Estimated by a model fitted to DFT

Crystal; Theory; Work of separation W_sep [J/m2]
I4/mmm MoSi2 (110)/P-6m2 WN (0001); surrogate r2SCAN+rVV10; 5.25
P41212 TeO2 (100)/Pna21 BeSiN2 (010); surrogate r2SCAN+rVV10; 1.38